In$_{0.125}$Al$_{0.1875}$Ga$_{0.6875}$N/In$_{0.1875}$Al$_{0.3125}$Ga$_{0.5}$N interface grown on Al$_{0.1875}$Ga$_{0.8125}$N(0001) by ML-HSE06 + SOC (remark: this method failed a lab check) → electron barrier from the first layer into the second layer 0.0 eV
MgIn$_2$SnN$_4$ (Pmn2$_1$, No. 31) by ML-r2SCAN → predicted VBM–CBM gap 0.9 eV
Hf$_2$Se$_3$S (Pm, No. 6) by ML-r2SCAN+rVV10 → shear elastic modulus 24 GPa
Al$_2$O$_3$ with a Ga$_3$Ru overlayer, interfacial oxygen 4.5 nm⁻² by ML-r2SCAN (remark: a learned potential made the glass) → unrelaxed work of separation 2.2 J m-2
cubic RbF(100)/tetragonal ZnSnAs$_2$(110) stack by ML-r2SCAN+rVV10 (remark: this method failed a lab check) → work of separation 0.3 J m-2
Ga$_5$TlSi(001) surface (P4/mmm, No. 123) by ML-r2SCAN → workfunction 4.1 eV
GaAlP2 (P-4m2), Co on Ga's site by ML-HSE06 (remark: further charges may be stable) → (0/+) defect level above the top of the valence band 0.0 eV
NH$_4$In(HPO$_3$)$_2$(10$\bar{1}$0) surface (P6$_3$mc, No. 186) by ML-RPBE → energy of nitrogen adsorption with the revised Perdew–Burke–Ernzerhof (RPBE) functional 2.6 eV
Ra3CaNb2O9 (P-3m1) by ML-r2SCAN → valence-band hole effective mass 2.6 mₑ
Li(110) deposited on Ta$_2$C(01$\bar{1}$2) (anti-CdI2 type) by ML-r2SCAN+rVV10 (remark: this method failed a lab check) → work of separation 2.3 J m-2
amorphous Ti53Hf47 oxide by ML-r2SCAN+rVV10 (remark: a learned potential made the glass) → ΔE$_f$ -3.5 eV/atom
Mg4Nb2O9 (P-3c1), Zn on Mg's site by ML-HSE06 (remark: further charges may be stable) → (0/+) defect level above the top of the valence band 0.8 eV
Sn$_3$WO$_6$ (C2/c, No. 15), $\mathrm{Li_{i}}$ by an ML model of the study of a defect (r2SCAN+rVV10, against HSE06's band edges) (remark: further charges may be stable) → defect formation energy for a midgap Fermi level, minimized over the allowed atomic chemical potentials 0.6 eV
Sr$_2$AlNi$_2$Ir$_2$Pd (C2/m, No. 12) by ML-r2SCAN → shear elastic modulus 40 GPa
Sn$_3$Ge$_3$Se$_7$S$_7$ (R$\bar{3}$, No. 148) by ML-HSE06 → predicted VBM–CBM gap 1.6 eV
Sr$_2$SnBi$_4$ (I4/mmm, No. 139) by ML-r2SCAN+rVV10 → average linear thermal expansion coefficient at 300 K 20 ppm/°C